Rough figures, taken from calculations and perturbed at random.

For a system consisting of Ru migration by the vacancy mechanism in Ni (Fm-3m, fcc, on Ni's site, paired with a vacancy of Ni), the approximate r²SCAN vacancy–solute binding energy (positive values indicate attraction) is about 0.07 eV.
The entry for a complex of Al-site Zr and the N vacancy (Zr(Al)–V(N)) in AlN records the approximate HSE06 association energy for neutral pair from neutral constituents (> 0 is attractive) as 2.7 eV.
In this work, the minimum energy found with respect to the nearest pair for charge -1 and defect–defect distance 4.55 Å for Al on In's site next to N on O's site in bixbyite In2O3 (Ia-3) at the approximate r²SCAN level is about -0.5 eV.
The entry for interstitial C (C(i)) diffusion in hexagonal La2O3 (4+ charge state) (remark: The lowest form's or the saddle's largest moves, in the smaller cell and then in HSE06, add up to over 0.8 Å, so HSE06's value is less sure) records the approximate r²SCAN activation barrier for 3D migration (upper bound) as about 2.4 eV.
The solute segregation energy ΔE_seg referenced to a bulk-like site in Si that approximate HSE06 assigns to interstitial bromine at the interface of Si0.5Ge0.5 grown on (111)-oriented silicon (1.95×10¹⁴ per cm²) (remark: another sort of site lies lower; the alloy is an ordered stand-in) is about -0.3 eV.
Result for Fd-3m Si(100) on Fm-3m PbSe(100), approximate r2SCAN+rVV10 with HSE06 band edges level, VBM of the film relative to the substrate: about -0.63 eV.
If you need the association energy for neutral pair from neutral constituents (> 0 is attractive) for a complex of Ti-site Sc and the Sr vacancy (Sc(Ti)–V(Sr)) in antiferrodistortive SrTiO3 (remark: sensitive to the host's soft mode; the perfect host can distort, which the reference lacks; the host may rearrange around Sc_Ti–v_Sr(0); the host may rearrange around v_Sr(0)), approximate HSE06 gives about 0.50 eV.
The entry for Sb for Si in plane 2 (site 1, with 4 Si as neighbours) at a contact of amorphous Ti0.50Si0.50 on Si, sample 15 records the approximate HSE06+SOC segregation energy ΔE_seg vs. bulk as -0.3 eV.
In the approximate r²SCAN description of a complex of the Zn vacancy and an interstitial H atom (V(Zn)–H(i)) in InGaZnO4 (P2/m, No. 10, an ordered alloy) (remark: the host may rearrange around v_Zn–H_i(+2); a lower state of v_Zn–H_i(+2) may be missing; the host may rearrange around v_Zn–H_i(+1)), the ε(+/2+) − Ev is -0.23 eV.
If you need the electron injection barrier for a R32 Ni3Se2 (10-11)/F-43m ZnS (110) Schottky contact (remark: this method failed a lab check: a barrier's change between two metals on one substrate), approximate r2SCAN+rVV10 with HSE06 band edges gives about 1.6 eV.
For interstitial copper at the interface of GaAs grown on (110)-oriented germanium (1.46×10¹⁴ per cm²) (remark: another sort of site lies lower), the approximate r²SCAN ΔE_seg (GaAs bulk → interface) is -0.24 eV.
The entry for P42/m PdS (110) deposited on Fm-3m Mg2Sn (110) records the approximate r2SCAN+rVV10 with HSE06 band edges CBM of the film relative to the substrate as about 0.2 eV.
The value we adopt for the approximate HSE06 metastable ε(2−/−) − Ev of a complex of Si-site P and an interstitial H atom (P(Si)–H(i)) in HfSiO4 (I41/amd, No. 141) is about 5.69 eV.
Our approximate r2SCAN+rVV10 with HSE06 band edges estimate of the VBM of the bottom layer relative to the top layer for 1L-Mo0.25W0.75Se2/1L-ZrS2 (remark: this method failed a lab check: barrier for holes) is about -2.13 eV.
Entry for a complex of Si-site P and the Si vacancy (P(Si)–V(Si)) in alpha-quartz SiO2 (P3221, No. 154) (remark: P_Si–v_Si(-1) has rearranged away from the named sites; the host may rearrange around P_Si–v_Si(-1)): approximate HSE06 association energy for EF at midgap (> 0 is attractive) = 3.14 eV.
